Surrogate-model predictions

Task: estimate the ML-predicted r2SCAN+rVV10 result for TiAl(101) on NbO(110) (niobium monoxide structure) (remark: this method has passed no lab check, and failed one on pairs that react).
Answer: ideal work of separation 3.19 J m-2

Task: estimate the ML-predicted r2SCAN+rVV10 result for cubic PmPo(100) on cubic MnS(100) (remark: this method failed a lab check: work of separation).
Answer: ideal work of separation 0.91 J m-2

Q: What does ML-predicted r2SCAN+rVV10 give for the Al(111)/Y2SiO5(001) interface (remark: this method failed a lab check: a work of adhesion's change between two substrates)?
A: The ideal work of separation is 0.98 J m-2.

Task: estimate the ML-predicted r2SCAN+rVV10 result for hexagonal NbN(10-10) on cubic TiPtSn(100) (remark: this method failed a lab check: work of separation).
Answer: ideal work of separation 1.61 J m-2

Task: estimate the ML-predicted r2SCAN+rVV10 result for Immm Sr2PdO3(001) on Pnma LaBO3(100).
Answer: ideal work of separation 0.93 J m-2

Task: estimate the ML-predicted r2SCAN+rVV10 result for tetragonal CuAu(001) on tetragonal AgIn5Se8(001) (remark: this method failed a lab check: work of separation).
Answer: ideal work of separation 1.39 J m-2

Task: estimate the ML-predicted r2SCAN+rVV10 result for rhombohedral KNdS2(10-14) on antifluorite Na2Te(110).
Answer: ideal work of separation 0.4 J m-2

Task: estimate the ML-predicted r2SCAN+rVV10 result for tetragonal ZnCN2(110) on ilmenite-type CaSnO3(01-12).
Answer: ideal work of separation 0.79 J m-2

Q: What does ML-predicted r2SCAN+rVV10 give for the Cu(001)/TiB(210) interface (remark: this method has passed no lab check, and failed one on pairs that react)?
A: The ideal work of separation is 3.65 J m-2.

Q: What does ML-predicted r2SCAN+rVV10 give for α-Ga(001) on fcc Ni(100)?
A: The ideal work of separation is 3.75 J m-2.

Q: What does ML-predicted r2SCAN+rVV10 give for fluorite-type PtIn2(111) on orthorhombic Ti6Ge5(011)?
A: The ideal work of separation is 2.22 J m-2.

Q: What does ML-predicted r2SCAN+rVV10 give for cubic PbS(111) on cubic GaAs(111)B?
A: The ideal work of separation is 1.19 J m-2.